Estimates, from a fitted model

Columns: ML-estimated Young's modulus [gigapascals]; ML-estimated thermal conductivity [W/(m K)]; ML-estimated melting point [K]
Ga6P, 90 17 540
C0.92Ni0.08, 304 56 1800
BaCaSi, 47.0 1.3 1500
O7PY3, 176 2.4 2200
C2CrHf, 398 17 2900
Zr0.1368Ti0.2232Ta0.43V0.21C, 479 16 3000
H5O9S4Zn, 38.5 1.4 490
Ba2CS, 40.0 1.2 1500
Pt0.6W0.4, 354 23 2300
Ta0.216Ni0.324Fe0.37Al0.09, 213 10 1600
Ho2LaO7Sb, 212 1.5 2300
Fe3.72Ge0.28N0.95, 174 7.2 1300
dinickel germanide (Ni2Ge), 135 22 1300
ErCl2.88F0.12, 31.8 1.3 1000
NbDy3S7, 101 0.8 1800
C4NNbZr4, 433 26 3300
Ti0.73W0.27C, 512 28 3200
CoCrSb, 156 6.3 1400
Y0.405Ho0.135Mg0.16Fe0.3 (R-3m), 69 3.3 1100
LaMn3N (Pm-3m), 161 5.7 1600
Mo0.11W0.89C, 648 90 3200
ZnSiWO6, 168 3.2 1400
Al0.19Ta0.81O, 303 9 2200
Ti0.25Zr0.75C0.99, 407 31 3500